Approximate values from a learned model (not simulated directly)

Formula & Space group & Functional & Hole effective mass [m_0] \\
\hline
Cs4TeSeO4 & Cmc21 & ML-r²SCAN+rVV10 & 9.1 \\